# Machine-learning estimates (not first-principles results)

Within ML-r²SCAN+U, cubic Rb2SrNiF6 (space group Fm-3m) (300 K) is found to have a κ_L (isotopically pure) of 1.46 W/mK.
Within ML-r²SCAN+rVV10, Zr0.85Al0.15Ox glass (remark: a learned potential made the glass) is found to have a formation energy per atom of -3.60 eV/atom.
Within ML-r2SCAN, Ba2LaAl (space group Cm) is found to have an ω_p of 1.44 eV.
Within ML-r2SCAN, cubic Ti3PdN(110) surface (space group Pm-3m) is found to have a work function of 2.97 eV.